Read every value below as a machine-learned estimate of what the stated method would give, not as a calculation or measurement. Some random noise has been added.

If ML-estimated r2SCAN is used for the FeGe/Ge(001) interface with one Cl atom in an interstitial position (remark: an idealized interface), the resulting segregation energy (minimum dopant energy over interface sites minus its energy within the semiconductor) is about -2.6 eV.
The pairwise binding energy that ML-estimated HSE06 assigns to a complex of a single Al atom replacing Hf and a single Al interstitial at nearest-neighbour separation in Hf0.5Zr0.5O2 in hafnia's polar orthorhombic form, with Hf and Zr in alternate (001) planes (remark: all defects neutral) is about 5.70 eV.
System: the defect in Si (Fd-3m) made by adding the Co interstitial to a vacancy whose nearest neighbours include one Be (remark: all defects neutral); functional: ML-estimated HSE06; interstitial-to-cluster binding energy: 3.7 eV.
If ML-estimated r2SCAN+rVV10 is used for Ca(001) on aluminium diboride-type ScB2(10-11) with 2.4e14 atoms/cm² of O trapped beneath the film (remark: this method has passed no lab check, and failed one on pairs that react), the resulting work of separation is about 1.59 J/m².
The ML-estimated HSE06 functional places the defect-pair binding energy for the 1NN complex of substitutional Se on the S site with the Te-on-S substitution in monolayer MoS2 (remark: all defects neutral) at 0.4 eV.
Evaluating the work of separation (relaxed, with the impurity staying on whichever surface gives the lower energy) for the Ir(111)/RuO2(101) (rutile structure) interface with F impurities at 1.1e15 cm⁻² (remark: this method has passed no lab check, and failed one on pairs that react) with ML-estimated r2SCAN+rVV10 gives about 1.12 J/m².
With ML-estimated r2SCAN, the segregation energy per dopant atom for a single B atom replacing Si at the plane of contact between Rh2Sb and Si(110) (remark: an idealized interface) is -0.2 eV.
In the case of the Sr(111)/anti-CdI2-type Ta2C(01-11) boundary decorated with 9.3 atoms of C per square nanometre (remark: not checked against measurements), the work of adhesion (energy per area to part the interface into relaxed surfaces, leaving the impurity where the energy is lower) from ML-estimated r2SCAN is about 2.20 J/m².
We consider Al(111) bonded to B-ended aluminium diboride-type HfB2(0001) with an amount of Mg equivalent to 2/3 ML in between (remark: not checked against measurements), for which the ML-estimated r2SCAN relaxed work of separation (impurity left on the energetically preferred surface) is 1.5 J/m2.
The entry for substitutional Te where BeAu meets Si(001) (remark: an idealized interface) records the ML-estimated r2SCAN segregation energy (minimum dopant energy over interface sites minus its energy within the semiconductor) as -1.9 eV.
We report the ML-estimated r2SCAN film-substrate work of separation (including relaxation, with the impurity remaining on the surface where it is more stable) for Rh(111) bonded to rock salt-type KBr(001) with Cr at a coverage of 0.86 ML in between (remark: not checked against measurements) as 0.45 J/m².
For interstitial vanadium attached to a cluster of two Sb substituted next to a vacancy in Si, we find the ML-estimated HSE06 incremental binding energy (separate cluster and interstitial minus the combined complex, all neutral) to be 2.4 eV.
For the Cd(0001)/matlockite-type LaOBr(001) stack with 1.2e15 Cl atoms per square centimetre between the layers (remark: not checked against measurements), ML-estimated r2SCAN gives the relaxed work of separation as 0.0 J/m2.
The relaxed separation work (lower of the values for leaving the impurity on the film or on the substrate) obtained with ML-estimated r2SCAN for Cr(110) on baddeleyite-type HfO2(111) with S at 0.38 monolayer coverage between them (remark: not checked against measurements) is about 0.2 J/m².
